Task: estimate the ML-HSE06 + spin-orbit coupling result for In0.5Al0.125Ga0.375P/Si0.5Ge0.4375Sn0.0625 on Si0.75Ge0.25(001) (remark: this method failed a lab check).
Answer: conduction band offset ΔE_c (positive if lower in In0.5Al0.125Ga0.375P) -0.2 eV

Q: What does ML-HSE06 + spin-orbit coupling give for the GaAsSb (31.25% Sb)/In0.6875Al0.3125As0.4375Sb0.5625 interface (substrate: In0.25Al0.75As(001)) (remark: this method failed a lab check)?
A: The conduction band offset ΔE_c (positive if lower in GaAs0.6875Sb0.3125) is 0.1 eV.

Task: estimate the ML-HSE06 + spin-orbit coupling result for the InAlAs (18.75% In)/AlP interface (substrate: Si(001)) (remark: this method failed a lab check).
Answer: conduction band offset ΔE_c (positive if lower in In0.1875Al0.8125As) -0.2 eV

Q: What does ML-HSE06 + spin-orbit coupling give for the In0.875Al0.125P0.25Sb0.75/MgSeTe (75% Te) interface (substrate: ZnTe(001)) (remark: this method failed a lab check)?
A: The conduction band offset ΔE_c (positive if lower in In0.875Al0.125P0.25Sb0.75) is 0.9 eV.

Task: estimate the ML-HSE06 + spin-orbit coupling result for Ge/Al0.75Ga0.25As on Si0.40625Ge0.59375(001) (remark: this method failed a lab check).
Answer: conduction band offset ΔE_c (positive if lower in Ge) 0.0 eV

Q: What does ML-HSE06 + spin-orbit coupling give for the In0.5Al0.5As0.75P0.25/InP interface (substrate: ZnTe(001)) (remark: this method failed a lab check)?
A: The conduction band offset ΔE_c (positive if lower in In0.5Al0.5As0.75P0.25) is -0.3 eV.

Q: What does ML-HSE06 + spin-orbit coupling give for the MgSTe (50% Te)/ZnSe interface (substrate: InP(110)) (remark: this method failed a lab check)?
A: The conduction band offset ΔE_c (positive if lower in MgS0.5Te0.5) is -0.9 eV.

Q: What does ML-HSE06 + spin-orbit coupling give for GaAs0.5625Sb0.4375/MgS0.375Se0.625 on In0.75Al0.25As(001) (remark: this method failed a lab check)?
A: The conduction band offset ΔE_c (positive if lower in GaAs0.5625Sb0.4375) is 0.7 eV.

Task: estimate the ML-HSE06 + spin-orbit coupling result for the HgCdTe (6.25% Hg)/CdMgTe (50% Cd) interface (substrate: Zn0.125Cd0.875Te(001)) (remark: this method failed a lab check).
Answer: conduction band offset ΔE_c (positive if lower in Hg0.0625Cd0.9375Te) 0.6 eV

Q: What does ML-HSE06 + spin-orbit coupling give for In0.8125Al0.1875As0.5P0.5/In0.4375Al0.5625As on InAs(110) (remark: this method failed a lab check)?
A: The conduction band offset ΔE_c (positive if lower in In0.8125Al0.1875As0.5P0.5) is 0.2 eV.

Task: estimate the ML-HSE06 + spin-orbit coupling result for In0.5Al0.1875Ga0.3125As/In0.5Ga0.5As on InP(001) (remark: this method failed a lab check).
Answer: conduction band offset ΔE_c (positive if lower in In0.5Al0.1875Ga0.3125As) -0.2 eV

Q: What does ML-HSE06 + spin-orbit coupling give for the In0.625Al0.375As0.4375Sb0.5625/AlAsSb (87.5% Sb) interface (substrate: In0.125Ga0.875Sb(001)) (remark: this method failed a lab check)?
A: The conduction band offset ΔE_c (positive if lower in In0.625Al0.375As0.4375Sb0.5625) is 0.6 eV.